Within ML-r2SCAN meta-GGA, the scandium gallium actinium selenide ScGa2AcSe6 in C2/c is found to have an effective hole mass of 0.75 mₑ.
the strontium tin oxide Sr2Sn3O8 in C2/m was studied in ML-r2SCAN+U, where its ΔHf equals -2.38 eV atom⁻¹.
Ru (0001)/β-gallia-structured Ga2O3 (100) was studied in ML-r2SCAN+rVV10 with HSE06 band edges, where its Schottky barrier height for electrons equals 0.56 eV.
the thallium magnesium oxide Tl2MgO4 in P4/mbm was studied in ML-optB86b-vdW, where its ΔHf equals -1.24 eV atom⁻¹.
Within ML-r2SCAN+U, LiFeF4 in P21/c is found to have an effective hole mass of 8.8 mₑ.
A (1 1 0) slab of EuCaZrAuN4 in P4mm was studied in ML-r2SCAN meta-GGA, where its surface energy equals 0.99 J m-2.
Ti11AlMo2C4N3 in P63/mmc was studied in ML-r2SCAN, quasi-harmonic to first order, where its r²SCAN orientation-averaged coefficient of linear thermal expansion at 300 K equals 6.3 10⁻⁶/K.
the calcium tin selenide CaSn3Se4 in Pm was studied in ML-G0W0 with spin-orbit coupling, where its predicted electronic band gap equals 0.75 eV.
Within ML-r2SCAN with HSE06 band edges, V3B2 on InAs(110) (remark: this method failed a lab check) is found to have a Schottky barrier height for electrons of -0.49 eV.
Within ML-r2SCAN with HSE06 band edges, Ni on Mg's site in MgZnCo4S8 in F-43m (remark: further charges may be stable) is found to have a (+/0) donor level above the valence band of 0.53 eV.
Within ML-r2SCAN+D3, amorphous Sb21As8Se71 (remark: a learned potential made the glass) is found to have a predicted Eg excluding tail states of 1.13 eV.
Al migration by the vacancy mechanism in Fe2Ru4GaAl in P4/mmm (path: the easiest) was studied in ML-r2SCAN on a learned potential's paths, where its migration energy ΔEm equals 2.31 eV.
Within ML-r2SCAN meta-GGA, Lu3Tl on amorphous Al2O3, with 4.5 interfacial O atoms per nm² (remark: a learned potential made the glass; this method failed a lab check) is found to have an effective work function (EWF) of 3.33 eV.
Cu8Ni7PdSe16 in P-1 was studied in ML-r2SCAN meta-GGA, where its predicted electronic band gap equals 0.00 eV.
the beryllium silver tantalum oxide BeAg2Ta2O7 in I4/mmm was studied in ML-r2SCAN meta-GGA, where its effective hole mass equals 2.63 mₑ.
Within ML-r2SCAN meta-GGA, the lutetium zinc gallium sulfide Lu6Zn5Ga4S20 in R3m (at 300 K) is found to have a lattice contribution to thermal conductivity in the isotopically pure limit of 4.3 W/m-K.